ML estimates:

- SrSeO4 (Cmcm): ML-r2SCAN highest infrared intensity among the vibrational modes 653 km/mol
- Ca<sub>2</sub>TeO<sub>5</sub> (C2/c): ML-r2SCAN + SOC r2SCAN+SOC band gap 3.28 eV
- interface between La (001) and MoB (110): ML-r2SCAN+rVV10 (remark: this method failed a lab check) Young–Dupré contact angle 1 degrees
- ordered Cs<sub>0.25</sub>Rb<sub>0.75</sub>H (I4/mmm): ML-r2SCAN+rVV10 m*<sub>DOS</sub> (electrons) 1.01 mₑ
- EuGa4Te7 (Pmn21): ML-r2SCAN + SOC spin-splitting coefficient α<sub>CB</sub> 0.3223 eV Å
- Pd<sub>4</sub>Ag<sub>3</sub>Zn (P4/mmm): ML-r2SCAN mean ε2 over 800–2500 nm (interband only, no Drude term) 20.7
- TiMg<sub>2</sub>Zn<sub>6</sub> (P6/mmm): ML-r2SCAN ε″ (interband, 2 eV) 25.2
- NpO<sub>2</sub>(CO<sub>3</sub>) (Imm2): ML-r2SCAN+rVV10 shifted to the HSE06 gap c-axis refractive index at 589 nm 1.78
- ordered Zr<sub>3</sub>Ta<sub>0.5</sub>Nb<sub>0.5</sub>Ru<sub>4</sub> (Pmmm): ML-r2SCAN Fermi-level spin polarization magnitude 9.3 %
- LiGaGeS<sub>4</sub> (R-3): ML-r2SCAN shifted to the HSE06 gap refractive index in the long-wavelength limit 2.19
- Ca<sub>5</sub>Y<sub>5</sub>Ge<sub>14</sub> (P4/mmm): ML-r2SCAN ε″ (interband, 1.25 eV) 26.5
- NbNiGeC (P-3m1): ML-r2SCAN mean sound speed 3.82 km s⁻¹